compound, symmetry, method, mean electron effective mass [electron masses]
Sr2CdGaSe5, P1, ML-r2SCAN meta-GGA, 1.0
C18H15NO6, P-1, ML-r2SCAN+rVV10, 8
Rb4Na8Hg3Sb6, No. 44, ML-r2SCAN+rVV10, 0.21
C7Rb6IFO, No. 14, ML-r2SCAN+rVV10, 1.2
Co2PdO5, No. 15, ML-r2SCAN+U, 1.6
C13H10N4, No. 9, ML-r2SCAN+rVV10, 6
C12H12N2O4S2, No. 15, ML-r2SCAN+rVV10, 4
AlO(OH), No. 11, ML-r2SCAN+U, 0.4
NaHgF3, No. 198, ML-r2SCAN meta-GGA, 0.5
K2LaScTe2Se2, No. 15, ML-r2SCAN+rVV10, 0.9
SrMnWO6, No. 47, ML-r2SCAN+U, 1.0
SrBeF4, I41/amd, ML-r2SCAN meta-GGA, 0.6
Na2GeO3, No. 15, ML-r2SCAN meta-GGA, 0.4
Be4H7Br, No. 164, ML-r2SCAN meta-GGA, 0.7
Na2GePO5, No. 129, ML-r2SCAN+U, 0.8
BaSn2Te3, No. 139, ML-r2SCAN meta-GGA, 0.18